{"compound": "Ti2AlC(0001) deposited on LaInO3(100)", "method": "ML-r²SCAN+rVV10 with HSE06 band edges", "remark": "this method failed a lab check", "electron barrier [eV]": 0.56}